Machine-learning estimates, not calculations

| crystal | space group | case | functional | result |
|---|---|---|---|---|
| O1 Zn1 | - | defect pair of Ga at the Zn position and an interstitial K atom | ML-predicted HSE | pairing energy for Ga_Zn (q = +1) + Kᵢ (q = +1) -> (Ga_Zn–Kᵢ) (q = +2) (> 0 is attractive) -0.5 eV |
| Ga1 N1 | - | defect pair of Sr at the Ga position and an interstitial Be atom | ML-HSE | pairing energy for neutral pair from neutral constituents (> 0 is attractive) 4.1 eV |
| zinc-blende GaSb | F-43m | C on Ga's site next to interstitial Na | estimated HSE | pairing energy for neutral pair from neutral constituents (> 0 is attractive) 0.74 eV |
| diamond (C) | - | defect pair of an interstitial Cr atom and an interstitial Cr atom | ML-HSE | pairing energy for n-type limit, E_F = E_c (> 0 is attractive) 2.71 eV |
| alpha-SnO | No. 129 | defect pair of Ga at the O position and Te at the O position | surrogate HSE | pairing energy for n-type limit, E_F = E_c (> 0 is attractive) 0.42 eV |
| CuAu-I ordered InGaAs₂ | No. 115 | defect pair of Be at the Ga position and Na at the Ga position, an ordered alloy | ML-predicted HSE | pairing energy for neutral pair from neutral constituents (> 0 is attractive) 0.37 eV |
| hexagonal La₂O₃ | - | defect pair of Zr at the La position and an interstitial Li atom | ML-predicted HSE | pairing energy for Zr_La (q = -1) + Liᵢ (q = 0) -> (Zr_La–Liᵢ) (q = -1) (> 0 is attractive) 0.42 eV |
| ferroelectric orthorhombic HfO₂ | - | defect pair of F at the O position and Te at the O position | estimated HSE | pairing energy for neutral pair from neutral constituents (> 0 is attractive) 0.61 eV |
| monoclinic Ga₂O₃ | - | defect pair of Sn at the Ga position and an interstitial F atom | ML-HSE | pairing energy for Fermi level at the host's own trapped hole's level (> 0 is attractive) -0.31 eV |
| Mg1 O1 | - | defect pair of As at the O position and a missing Mg atom | surrogate HSE | pairing energy for p-type limit, E_F = E_v (> 0 is attractive) 5.71 eV |
| rutile SnO2 | P42/mnm | Fe on Sn's site next to Nb on Sn's site | ML-estimated HSE | pairing energy for neutral pair from neutral constituents (> 0 is attractive) 0.23 eV |
| cubic Sc₂O₃ | - | defect pair of Na at the Sc position and an interstitial C atom | estimated HSE | pairing energy for Na_Sc (q = -2) + Cᵢ (q = 0) -> (Na_Sc–Cᵢ) (q = -2) (> 0 is attractive) 0.5 eV |